# Estimates from a network trained on simulations for known or invented materials (not first-principles results)

Formula & Theory & Remark & Predicted Tauc gap energy E$_T$ [eV] \\
\hline
amorphous Si$_{16}$Al$_4$Se$_{71}$Te$_9$ & ML-r2SCAN with HSE06's shift & a learned potential made the glass; this method failed a lab check & 1.4 \\
amorphous 86.9Ta$_2$O$_5$–13.1HfO$_2$ (mol%) & ML-r2SCAN with HSE06's shift & a learned potential made the glass; this method failed a lab check & 4.7 \\
amorphous Ge$_{47}$S$_{21}$Ta$_{32}$ & ML-r2SCAN with HSE06's shift & a learned potential made the glass; this method failed a lab check & 1.8 \\
amorphous P$_{0.67}$Ta$_{0.33}$O$_{1.579}$N$_{0.614}$ & ML-r2SCAN with HSE06's shift & a learned potential made the glass; this method failed a lab check & 3.8 \\
amorphous Al40Ti32Hf28 oxide & ML-r2SCAN with HSE06's shift & a learned potential made the glass; this method failed a lab check & 4.3 \\
amorphous 94.7WO$_3$–5.3Al$_2$O$_3$ (mol%) & ML-r2SCAN with HSE06's shift & a learned potential made the glass; this method failed a lab check & 4.0 \\
amorphous 58BaO–42TeO$_2$ (mol%) & ML-r2SCAN with HSE06's shift & a learned potential made the glass; this method failed a lab check & 3.8 \\
amorphous 53.8Sc$_2$O$_3$–31.9TiO$_2$–14.3Ta$_2$O$_5$ (mol%) & ML-r2SCAN with HSE06's shift & a learned potential made the glass; this method failed a lab check & 4.5 \\
amorphous Ga$_{29}$As$_{14}$Se$_{57}$ & ML-r2SCAN with HSE06's shift & a learned potential made the glass; this method failed a lab check & 1.7 \\
amorphous As$_{32}$Sn$_{12}$Sb$_9$Te$_{47}$ & ML-r2SCAN with HSE06's shift & a learned potential made the glass; this method failed a lab check & 0.5 \\
amorphous Fe69La19Si12 oxide & ML-r2SCAN with HSE06's shift & a learned potential made the glass; this method failed a lab check & 4.2 \\
amorphous 40.2Ta$_2$O$_5$–30.8Bi$_2$O$_3$–29.1TiO$_2$ (mol%) & ML-r2SCAN with HSE06's shift & a learned potential made the glass; this method failed a lab check & 4.0 \\
amorphous Ni31Ta28Zr28Hf13 oxide & ML-r2SCAN with HSE06's shift & a learned potential made the glass; this method failed a lab check & 4.7 \\
amorphous Sb$_{34}$Ge$_{18}$Se$_{48}$ & ML-r2SCAN with HSE06's shift & a learned potential made the glass; this method failed a lab check & 0.8 \\
amorphous Co86Al9Zr5 oxide & ML-r2SCAN with HSE06's shift & a learned potential made the glass; this method failed a lab check & 3.8 \\
amorphous Ge$_{46}$Sb$_{19}$Te$_{35}$ & ML-r2SCAN with HSE06's shift & a learned potential made the glass; this method failed a lab check & 0.3 \\